These notes report only estimates from a machine-learned model of what the named methods would give, not calculations or measurements. Some random noise has been added.

According to ML-predicted r2SCAN, the interfacial segregation energy (energy at the preferred interface site, taking the semiconductor interior as zero) for an extra W atom between lattice sites at the boundary between Si(001) and a film of TiPt3 (relaxed from COD 1539263) (remark: an idealized interface) equals -1.4 eV.
Going by ML-predicted r2SCAN, the bulk-to-interface transfer energy (dopant energy at the best interface site minus that in the semiconductor) for W at an interstitial site at the junction of Bi and Si(001) (remark: an idealized interface) should be -0.42 eV.
With exchange and correlation described by ML-predicted r2SCAN, the interface segregation energy (lowest-energy interface site minus semiconductor bulk site) for the Be-on-Ge substitution at an interface site in the RhSi (FeSi type)/Ge(001) stack (remark: an idealized interface) is -1.19 eV.
This section concerns the YZn3/Si(110) heterointerface hosting interstitial Nb (remark: an idealized interface), whose segregation energy (dopant energy at the best interface site minus that inside the semiconductor) in ML-predicted r2SCAN is -2.0 eV.
The pair binding energy (energy of the isolated neutral defects minus that of the neutral pair) that ML-predicted HSE06 assigns to Sc2O3 (Ia-3) containing Co at a site normally held by Sc and F substituting for O as nearest neighbours is about 1.0 eV.
Question: For a film of Cu(001) on molybdenum disilicide-type MoSi2(001) with 0.50 ML of Cl at the interface (remark: not checked against measurements), what is the relaxed adhesion energy (work per area to split the interface, minimized over which surface keeps the impurity) in ML-predicted r2SCAN? Answer: 0.2 J/m2.
In the ML-predicted r2SCAN+rVV10 description of a layer of NiAl(110) on a substrate of Co2Si-type Ni2Si(210) with a sheet density of 1.1e15 O atoms per cm² sandwiched between them (remark: this method has passed no lab check, and failed one on pairs that react), the relaxed separation energy per unit area is 1.0 J/m2.
For a single W interstitial at an interface site in the Y2Au/Ge(001) stack (remark: an idealized interface), the minimum segregation energy (interface minus semiconductor interior, at the most favourable site) expected from ML-predicted r2SCAN is about -2.4 eV.
